Machine-learning estimates, not calculations

[estimated HSE06] polar orthorhombic HfO2, complex of a Fe atom occupying a Hf site and Lu on the Hf site: binding energy associated with Fe_Hf(-1) + Lu_Hf(-1) → Fe_Hf–Lu_Hf(-2) = -0.09 eV
[ML-predicted r2SCAN] HfSiO4, interstitial Co atoms carrying total charge +2, zircon-type: hopping barrier for long-range diffusion = 0.57 eV
[ML-estimated HSE06] α-Al2O3, substitutional Li on the Al site immediately neighbouring an extra Cr atom between lattice sites: association energy for Li_Al(-2) + Cr_i(+1) → Li_Al–Cr_i(-1) = 1.47 eV
[ML-HSE06] ZnTe (F-43m), nearest-neighbor pair of substitutional sodium on the zinc sublattice and germanium replacing a zinc atom (remark: shallow levels aren't counted): ε(+1/-1) above the valence band maximum = 1.15 eV
[ML-predicted r2SCAN] CdTe, substitutional Br on the Te sublattice diffusing with a Te vacancy [+1], zinc-blende: migration energy = 1.78 eV
[surrogate r2SCAN] WSe2 (P63/mmc), +1 state of Cu atom at an interstitial site, bulk 2H: activation energy for migration = 0.61 eV
[surrogate HSE06] zinc-blende AlAs, Cl on As's site next to interstitial Cu: complex binding energy with E_F at mid-gap = -0.11 eV
[ML-predicted HSE06] diamond cubic Si (Fd-3m), Ge on Si's site next to Pt on Si's site (remark: shallow levels aren't counted): ε(+1/0) − E_V = 0.34 eV
[ML-predicted HSE06] beta-Si3N4, complex of Sb on the Si site and Sc replacing a Si atom (remark: shallow levels aren't counted): thermodynamic charge transition level (+1/0) from the valence band = 0.15 eV
[ML-estimated HSE06] bulk hexagonal BN, Be at a site normally held by B with a single Ge atom replacing B as its nearest neighbour: neutral complex dissociation energy = 3.82 eV
[estimated HSE06] monoclinic ZrO2 (P21/c), beryllium interstitial beside titanium substituting for zirconium: energy lowering upon pairing, Ti_Zr(-2) + Be_i(0) → Ti_Zr–Be_i(-2) = 0.38 eV
[ML-r2SCAN] TaC (Fm-3m), vacancy-assisted Mo on Ta sites (with V_Ta), rock-salt: long-range migration barrier = 5.02 eV
[ML-HSE06] α-GaN, first-neighbour pair formed by Sr at a site normally held by Ga and As substituting for N: binding energy (positive if they attract) (As_N(0) + Sr_Ga(-1) → As_N–Sr_Ga(-1)) = -0.35 eV
[ML-hybrid DFT (HSE06)] bromellite (beryllium monoxide), vanadium in an interstitial position neighboring a substitutional germanium impurity at the beryllium site: binding energy for Ge_Be′′ + vanadium_i′ → (Ge_Be–vanadium_i)′′′ (isolated defects minus complex) = 1.96 eV
[estimated r2SCAN] Ga2O3 (C2/m), Sn migration by the interstitial mechanism, β-phase, charge 0: migration barrier = 0.64 eV
[ML-HSE06] C-type Y2O3, single Na interstitial directly beside a vacancy on the Y sublattice: binding energy (positive if they attract) (v_Y(-3) + Na_i(+1) → v_Y–Na_i(-2)) = 2.35 eV